* orthorhombic HfGeTe4 [Cmc2_1]: ML-r2SCAN+D4 directionally averaged lattice thermal conductivity κ_l at 300 K for a monoisotopic composition (Peierls–Boltzmann equation, r2SCAN) 3.2 W/mK
* tetragonal Mg4As2ClBr [I-42m]: ML-r2SCAN+rVV10 predicted E_g 2.00 eV
* monoclinic Mg8MnIn7F40(010) slab [C2]: ML-DFT-r2SCAN surface energy 0.69 J/m²
* monoclinic BiSe2(100)/tetragonal Cu2CdSiTe4(110) heterojunction, lattice match 2: ML-r2SCAN+rVV10 with HSE06 band edges valence band discontinuity ΔE_v (positive if higher in the film) -0.39 eV
* CsCu2MoO4 [I-42m]: ML-r2SCAN+U effective mass (holes) 2.46 m₀
* orthorhombic Lu2Ni2Pb [Cmmm]: ML-DFT-r2SCAN bulk elastic modulus 88 GPa
* ScZr3Ni3Pt9 [P4/mmm]: ML-DFT-r2SCAN bulk elastic modulus 220 GPa
* triclinic La2Cu3Zn2 [P-1]: ML-DFT-r2SCAN rigidity modulus 19.5 GPa
* ScPd3 on β-Ga2O3(010): ML-r2SCAN with HSE06 band edges (remark: this method failed a lab check) electron Schottky barrier 0.27 eV
* orthorhombic Ti3O3N2 [Cmcm], neutral nitrogen vacancy defect (Vac_N), N-rich growth conditions: ML-DFT-r2SCAN formation energy E_f 2.85 eV
* orthorhombic Sc4IrGa3 [Pmm2]: ML-DFT-r2SCAN ΔH_f -0.76 eV atom⁻¹
* In0.625Ga0.375As0.9375P0.0625/Zn0.8125Mg0.1875Se on GaAs(001): ML-HSE06 + SOC (remark: this method failed a lab check) conduction band discontinuity ΔE_c (positive if higher in the second layer) 0.61 eV
* orthorhombic SiAs4Se4S4 [Cmce]: ML-r2SCAN+rVV10 directionally averaged lattice thermal conductivity κ_l at 300 K for a monoisotopic composition (Peierls–Boltzmann equation, r2SCAN) 0.98 W/mK
* Mg3Y4O9 [Cmcm], carriers: electrons: ML-HSE06 with spin-orbit coupling where it matters, over all directions CBM effective mass 0.70 m₀
* hexagonal SnI2 [P6_3/m]: ML-r2SCAN+rVV10 (remark: without LO-TO splitting) highest phonon wavenumber at q = 0 (without LO–TO splitting) 135 1/cm
* Mo2B on an α-Ga2O3(0001) substrate: ML-r2SCAN with HSE06 band edges (remark: this method failed a lab check) electron Schottky barrier 0.58 eV